ML-r2SCAN predicts that Zr₄TaN₅ in I4/mmm has an estimated energy band gap of 0.00 eV.
ML-r2SCAN gives MgPtCl4 in Cmmm an estimated energy band gap of 1.47 eV.
ML-r2SCAN predicts that Hf₄Zr₃N in I4/mmm has an estimated energy band gap of 0.00 eV.
ML-r²SCAN+rVV10 gives BiSnBS₄ in P2₁ an estimated energy band gap of 1.76 eV.
ML-r2SCAN predicts that La₉Mg₂₁Ti₂Ni₁₂Ag in P3̄m1 has an estimated energy band gap of 0.00 eV.
ML-r2SCAN predicts that NbVTc3As8W3 in Cmcm has an estimated energy band gap of 0.00 eV.
ML-r2SCAN predicts that InPt3P3 in P-6m2 has an estimated energy band gap of 0.00 eV.
ML-r²SCAN+rVV10 predicts that RbKI2 in R-3m has an estimated energy band gap of 4.45 eV.
ML-r²SCAN+rVV10 predicts that C20H28F2CoN8O12 in P-1 has an estimated energy band gap of 1.79 eV.
ML-r²SCAN+rVV10 gives TbAgBa₂Te₄ in R3m (remark: 4f levels left out) an estimated energy band gap of 1.04 eV.
ML-r2SCAN predicts that NaLa2Sb3O11 in Pn-3 has an estimated energy band gap of 2.47 eV.
ML-r2SCAN predicts that Na₃Y₃Sn₂Te₂ in P3̄m1 has an estimated energy band gap of 0.00 eV.